Estimated by a model fitted to DFT

O2Zr [P2_1/c, #14], Cr hopping between interstitial positions, monoclinic, charge state +1; ML-estimated r2SCAN; migration barrier 2.74 eV
C [Fd-3m], Ga on C's site next to Ge on C's site; ML-predicted HSE06; Eb (> 0 is attractive) for Fermi energy at mid-gap -2.57 eV
zinc-blende InP [F-43m, #216], complex formed by the Na interstitial and a P antisite on the In site; surrogate HSE06; Eb (> 0 is attractive) for neutral pair from neutral constituents 0.42 eV
beta-Ga2O3, complex formed by S replacing O and Br replacing O; ML-predicted HSE06 (remark: shallow levels aren't counted); (+3/+1) CTL above the VBM 1.35 eV
c-Si, complex formed by the Mn interstitial and substitutional Pd; ML-HSE06 (remark: shallow levels aren't counted); (+1/0) CTL above the VBM 0.69 eV
Cu2O [Pn-3m, #224], complex formed by the K interstitial and Y replacing Cu; ML-HSE06; Eb (> 0 is attractive) for neutral pair from neutral constituents 0.15 eV
HfO2 [Pca21], Hf on O's site next to Ti on Hf's site; ML-HSE06; Eb (> 0 is attractive) for Fermi energy at mid-gap 1.47 eV
cubic BAs [F-43m], Al on B's site next to interstitial N; surrogate HSE06; Eb (> 0 is attractive) for neutral pair from neutral constituents 0.23 eV
wurtzite AlN [P6_3mc, #186], complex formed by the Cr interstitial and Si replacing Al; surrogate HSE06; Eb (> 0 is attractive) for Si_Al^+1 + Cr_i^-1 -> (Si_Al–Cr_i)^0 1.17 eV
S2W [P6_3/mmc, #194], Li hopping between interstitial positions, bulk 2H, charge state +1; ML-r2SCAN; migration barrier 0.63 eV
Ge-I, complex formed by the K interstitial and substitutional Sn; ML-HSE06; Eb (> 0 is attractive) for Sn_Ge^0 + K_i^+1 -> (Sn_Ge–K_i)^+1 0.06 eV
zircon-type HfO4Si, complex formed by an O vacancy and La replacing Si; ML-predicted HSE06 (remark: shallow levels aren't counted); (-1/-2) CTL above the VBM 6.51 eV
fluorite CaF2, complex formed by a Ca vacancy and Al replacing Ca; ML-HSE06; Eb (> 0 is attractive) for Al_Ca^+1 + V_Ca^-2 -> (Al_Ca–V_Ca)^-1 1.09 eV
SiC [P63mc], Co migration by the interstitial mechanism, 4H, charge -1; surrogate HSE06; migration barrier 1.87 eV
zinc-blende SeZn, complex formed by Sr replacing Zn and Ga replacing Se; ML-predicted HSE06; Eb (> 0 is attractive) for Ga_Se^-1 + Sr_Zn^0 -> (Ga_Se–Sr_Zn)^-1 0.05 eV
α-quartz GeO2 [P3_121, #152], complex formed by Sn replacing Ge and N replacing O; ML-estimated HSE06; Eb (> 0 is attractive) for N_O^0 + Sn_Ge^0 -> (N_O–Sn_Ge)^0 0.06 eV
zinc-blende AlAs [F-43m], Ag on Al's site next to C on Al's site; ML-predicted HSE06 (remark: shallow levels aren't counted); (0/-1) CTL above the VBM 0.86 eV
wurtzite GaN [P6_3mc, #186], complex formed by Se replacing N and Nb replacing Ga; surrogate HSE06; Eb (> 0 is attractive) for Nb_Ga^0 + Se_N^+1 -> (Nb_Ga–Se_N)^+1 0.42 eV
rhombohedral perovskite AlLaO3, complex formed by the Cr interstitial and Si replacing O; ML-predicted HSE06; Eb (> 0 is attractive) for Si_O^+4 + Cr_i^+2 -> (Si_O–Cr_i)^+6 -0.28 eV
wurtzite BeO, complex formed by the Na interstitial and Se replacing O; ML-predicted HSE06; Eb (> 0 is attractive) for Se_O^+1 + Na_i^+1 -> (Se_O–Na_i)^+2 -0.52 eV
h-BN [P6_3/mmc, #194], complex formed by Ta replacing B and F replacing N; surrogate HSE06 (remark: shallow levels aren't counted); (+2/+1) CTL below the CBM 3.54 eV
anatase TiO2 [I41/amd], Al on Ti's site next to Ca on Ti's site; surrogate HSE06; Eb (> 0 is attractive) for Fermi energy at mid-gap -0.09 eV
periclase (MgO), complex formed by C replacing Mg and B replacing Mg; ML-estimated HSE06; Eb (> 0 is attractive) for neutral pair from neutral constituents 3.3 eV
LiO3Ta [R3c, #161], Ga hopping between interstitial positions, rhombohedral, charge state +3; ML-predicted r2SCAN; migration barrier 1.89 eV
beta-N4Si3, complex formed by Ta replacing Si and K replacing Si; estimated HSE06; Eb (> 0 is attractive) for K_Si^+1 + Ta_Si^+1 -> (K_Si–Ta_Si)^+2 0.28 eV
N2OSi2 [Cmc2_1, #36], As hopping between interstitial positions, orthorhombic, charge state +3; ML-estimated HSE06; migration barrier 1.02 eV
θ-Al2O3 [C2/m], Cu on Al's site next to interstitial O; surrogate HSE06; Eb (> 0 is attractive) for neutral pair from neutral constituents 0.97 eV
GaInO4Zn [P2/m, #10], complex formed by Si replacing O and Fe replacing In, long-range-ordered alloy; ML-HSE06; Eb (> 0 is attractive) for Fe_In^0 + Si_O^0 -> (Fe_In–Si_O)^0 0.98 eV
O2Sn [P4_2/mnm, #136], Ge hopping between interstitial positions, rutile, charge state +4; ML-predicted HSE06; migration barrier 0.54 eV
GaSb [F-43m, #216], vacancy-mediated Sc diffusion on the Ga sublattice, zinc-blende, charge state -1; ML-estimated HSE06; migration barrier 1.82 eV
O3Y2 [Ia-3, #206], Cl hopping between interstitial positions, bixbyite, charge state +1; ML-r2SCAN; migration barrier 1.58 eV
OZn [P6_3mc, #186], vacancy-mediated Ti diffusion on the Zn sublattice, wurtzite, charge state -2; estimated r2SCAN; migration barrier 1.3 eV